Estimated by a model fitted to DFT

Within ML-estimated r²SCAN+rVV10, I4/mcm RbN3(001) on Pca21 PtGeSe(010) is found to have a work of separation of 0.59 J/m².
ErMg(111) (Pm-3m)/NdPt2(111) (Fd-3m) was studied in ML-estimated r²SCAN+rVV10, where its work of separation equals 3.68 J/m².
R-3m KNdTe2(0001) on P-3m1 Mg3Sb2(10-11) was studied in ML-estimated r²SCAN+rVV10, where its work of separation equals 0.45 J/m².
Within ML-estimated r²SCAN+rVV10, Pm-3m TiRu(110) on Fd-3m Bi2Ru2O7(100) is found to have a work of separation of 3.75 J/m².
Within ML-estimated r²SCAN+rVV10, MgPd(111) (Pm-3m)/MoB(001) (I41/amd) is found to have a work of separation of 3.12 J/m².
Ir3Ge7(110) (Im-3m)/AgGaTe2(110) (I-42d) was studied in ML-estimated r²SCAN+rVV10 (remark: this method failed a lab check: work of separation), where its work of separation equals 1.31 J/m².
Within ML-estimated r²SCAN+rVV10, SrSi6N8(010) (Imm2)/LiF(100) (Fm-3m) is found to have a work of separation of 0.75 J/m².
CrB(010) (Cmcm)/PtTe(0001) (R-3m) was studied in ML-estimated r²SCAN+rVV10, where its work of separation equals 2.31 J/m².
Within ML-estimated r²SCAN+rVV10, Ni2Si(101) (Pnma)/PdHg(110) (P4/mmm) is found to have a work of separation of 2.9 J/m².
Within ML-estimated r²SCAN+rVV10, Ag3Sn(001) (Pmmn)/Cd(0001) (P63/mmc) is found to have a work of separation of 1.2 J/m².
Within ML-estimated r²SCAN+rVV10, Ni(111) on NiGe(111) (MnP structure) (remark: this method has passed no lab check, and failed one on pairs that react) is found to have a work of separation of 3.48 J/m².
Pa-3 PdSb2(110) on Pm-3m HoTl(110) was studied in ML-estimated r²SCAN+rVV10, where its work of separation equals 2.31 J/m².
Co2B(110) (I4/mcm)/InP(111)B (F-43m) was studied in ML-estimated r²SCAN+rVV10 (remark: this method failed a lab check: work of separation), where its work of separation equals 3.52 J/m².
AuZn(110) (Pm-3m)/Al(110) (Fm-3m) was studied in ML-estimated r²SCAN+rVV10, where its work of separation equals 2.27 J/m².
ScS(100) (Fm-3m)/Bi2Ir2O7(100) (Fd-3m) was studied in ML-estimated r²SCAN+rVV10, where its work of separation equals 2.72 J/m².
Within ML-estimated r²SCAN+rVV10, Ba2CaWO6(110) (I4/m)/Nb2Se9(001) (P-1) is found to have a work of separation of 0.59 J/m².